Values estimated by a neural network for real and hypothetical materials.

tetragonal La5MgSc2 in I4mm; ML-r²SCAN; enthalpy of formation: 0.0 eV atom⁻¹
orthorhombic GeN3Sc6Sn2 in Cmcm; ML-PBEsol; enthalpy of formation: -1.4 eV atom⁻¹
hexagonal Cu3Mg2Sb in P63/mmc; ML-r²SCAN; enthalpy of formation: -0.1 eV atom⁻¹
hexagonal Al11B24Pt in P-6m2; ML-r²SCAN; enthalpy of formation: 0.0 eV atom⁻¹
orthorhombic InScTe2 in Pnma; ML-r2SCAN+rVV10; enthalpy of formation: -1.0 eV atom⁻¹
tetragonal BeO7Si2Sr2 in P-421m; ML-HSE06; enthalpy of formation: -3.1 eV atom⁻¹
Ge15H18Cl2O in C2; ML-r2SCAN+rVV10; enthalpy of formation: -0.1 eV atom⁻¹
Ba2RhGa in R3m; ML-r2SCAN+rVV10; enthalpy of formation: -0.4 eV atom⁻¹
triclinic C22H26O4 in P-1; ML-r2SCAN+rVV10; enthalpy of formation: -0.2 eV atom⁻¹
monoclinic Ag4F24In3Mg4Sc in C2; ML-r²SCAN; enthalpy of formation: -2.9 eV atom⁻¹
double perovskite NbO6Sr2Y; ML-r2SCAN+rVV10; enthalpy of formation: -3.5 eV atom⁻¹
Lu2Se2S in I4/mmm; ML-r²SCAN; enthalpy of formation: -2.1 eV atom⁻¹
monoclinic Cs5F6Rb in C2/m; ML-r²SCAN; enthalpy of formation: -2.9 eV atom⁻¹
Rb2AcBiSe4 in P2/m; ML-r2SCAN+rVV10; enthalpy of formation: -1.5 eV atom⁻¹
trigonal Ga2InPd2Sc in P-3m1; ML-r²SCAN; enthalpy of formation: -0.7 eV atom⁻¹
monoclinic Co5FMn3O12 in P21/c; ML-r2SCAN+U; enthalpy of formation: -1.6 eV atom⁻¹
monoclinic AlGa6Y5Zn3 in C2/m; ML-r²SCAN; enthalpy of formation: -0.7 eV atom⁻¹
monoclinic K3LiO7V2 in C2/m; ML-r²SCAN; enthalpy of formation: -2.5 eV atom⁻¹
tetragonal ordered K0.5Na0.5Si in I41/acd; ML-r²SCAN; enthalpy of formation: -0.1 eV atom⁻¹
tetragonal HgLi2SiTe4 in I-42m; ML-HSE06+D3; enthalpy of formation: -0.5 eV atom⁻¹
tetragonal Cu2S4SbZn in I-42m; ML-r²SCAN; enthalpy of formation: -0.4 eV atom⁻¹
monoclinic Ir4La3Zr7 in C2/m; ML-r²SCAN; enthalpy of formation: -0.6 eV atom⁻¹
triclinic CoIn4LaO8 in P-1; ML-r2SCAN+U; enthalpy of formation: -2.1 eV atom⁻¹
monoclinic N2O11Sr2Ti6 in C2/m; ML-r2SCANh; enthalpy of formation: -3.1 eV atom⁻¹
orthorhombic N4Ta3 in Pnma; ML-r²SCAN; enthalpy of formation: -1.3 eV atom⁻¹
Ca3Fe6CoIn2 in I-42m; ML-r²SCAN; enthalpy of formation: 0.1 eV atom⁻¹
Sc5Fe18Ni12Sb8As12 in P-6m2; ML-r²SCAN; enthalpy of formation: -0.3 eV atom⁻¹
Ti4MnN5 in C2/m; ML-r²SCAN; enthalpy of formation: -1.7 eV atom⁻¹
triclinic Br7CZr in P-1; ML-r2SCAN+rVV10; enthalpy of formation: -0.8 eV atom⁻¹
TbZn in Pnma; ML-r2SCAN+rVV10; enthalpy of formation: -0.4 eV atom⁻¹
tetragonal InMgPdZn3 in I4/m; ML-r²SCAN; enthalpy of formation: -0.2 eV atom⁻¹
hexagonal BeGeTb in P63/mmc; ML-PBEsol; enthalpy of formation: -0.7 eV atom⁻¹